Surrogate-model predictions

hexagonal WS2(0001) covered by hexagonal VB2(10-11) by ML-estimated r2SCAN+rVV10 (remark: this method failed a lab check: work of separation) => work of separation 0.42 J/m²